Machine-learning estimates, not calculations

- tetragonal WSi2(101)/tetragonal Gd2BiO2(103): ML-estimated r²SCAN+rVV10 W_sep 1.74 J m-2
- I4/mmm ZrH2(101) on I41/amd Mo2N(100): ML-estimated r²SCAN+rVV10 W_sep 2.89 J m-2